Learned estimates of DFT results

According to ML-r²SCAN, a-SiO2/a-HfO2 (oxide layer: 75% Ga + 25% In) (remark: a learned potential made the glass; this method failed a lab check; the HfO2 is largely crystalline) has a threshold-voltage change (ΔV_TH) of 0.047 V. According to ML-r²SCAN, NaLi2BO3 (Pmmn) (remark: without LO-TO splitting) has a top zone-centre optical mode of 1325 cm⁻¹.